Rough figures, taken from calculations and perturbed at random

{"compound": "Cu2O", "space_group": "Pn-3m", "system": "mobile interstitial Ge with charge +2, cuprite", "method": "approximate HSE06", "migration barrier (in all three dimensions) [eV]": 0.52}
{"compound": "α-Al2O3", "system": "+2 state of interstitial Zn atoms", "method": "approximate r2SCAN", "energy barrier for diffusion (excluding formation) (in all three dimensions) [eV]": 2.1}
{"compound": "Y3Al5O12", "space_group": "Ia-3d", "system": "S interstitial in charge state -2, garnet", "method": "approximate r2SCAN", "remark": "r2SCAN's barrier changed by +0.52 eV from the smaller supercell to the larger, so it may not be converged in the cell's size; In r2SCAN a form with the displaced host atom further from the guest, or the host further rearranged, lies up to 0.4 eV below the lowest compact form", "migration energy (along [1 -1 -1]) [eV]": 2}
{"compound": "bulk 2H-WSe2", "system": "mobile interstitial Ge [+2]", "method": "approximate r2SCAN", "remark": "r2SCAN's barrier changed by -0.14 eV from the smaller supercell to the larger, so it may not be converged in the cell's size", "hopping barrier for long-range diffusion (within the (0 0 1) plane) [eV]": 1.05}
{"compound": "quartz-type GeO2", "system": "Cu(i)^+2, unpaired electrons: 1", "method": "approximate HSE06", "migration barrier (along [0 0 1]) [eV]": 0.11}
{"compound": "HfSiO4", "space_group": "I41/amd", "system": "K_i^+1, zircon-type", "method": "approximate r2SCAN", "migration barrier (along [0 0 1]) [eV]": 0.43}
{"compound": "YOF", "space_group": "R-3m", "system": "interstitial titanium diffusion, rhombohedral, charge +2, unpaired electrons: 2", "method": "approximate HSE06", "remark": "1 of the search's elastic bands or relaxations gave no result, which could hide a lower path; r2SCAN's barrier changed by +0.44 eV from the smaller supercell to the larger, so it may not be converged in the cell's size; In r2SCAN the search met a form with two or more host atoms on other elements' sites, 3.8 eV under the path's top", "hopping barrier for long-range diffusion (within the (0 0 1) plane) [eV]": 4.21}
{"compound": "GaP", "system": "Ta in interstitial configuration carrying total charge +2, zinc-blende, unpaired electrons: 3", "method": "approximate r2SCAN", "remark": "If the spin changes on the way, to 1 unpaired electrons, the barrier in r2SCAN could be as low as 1.89 eV; If the spin changes on the way, to 1 unpaired electrons, the barrier in HSE06 could be as low as 2.06 eV", "diffusion barrier (in all three dimensions) [eV]": 2.01}